Values estimated by a neural network for real and hypothetical materials (not calculations).

[ML-r²SCAN] Zr2CuGe3 [R-3m], (0001) surface: work function = 4.59 eV
[an ML model of the study of a defect (r²SCAN+rVV10, against HSE06's band edges)] Pd4SeS3 [P-1], F_S center (remark: further charges may be stable): defect's formation energy in mid-gap, under the growth that favours it = 0.54 eV
[ML-r²SCAN] Sr3La4Se8(110) surface [C2/m]: work function = 2.41 eV
[ML-r²SCAN+rVV10] TlAg2Y3(100) surface [Cc]: surface energy = 1.23 J/m2
[ML-HSE06] amorphous Ge18Sb12Te46Se24 (remark: a learned potential made the glass): estimated gap without tail states = 1.50 eV
[ML-r²SCAN] Hf2PdZn [P4/mmm]: shear modulus = 41.6 GPa
[ML-HSE06] Sn3GeS6 [P2_1/m], Vac_S center (remark: further charges may be stable): transition level above valence band (+1/0) = 0.51 eV
[ML-r²SCAN+rVV10] film of TaN (100) [Fm-3m] on Ti3AlN (100) [Pm-3m] (remark: this method failed a lab check): work of separation = 3.73 J/m²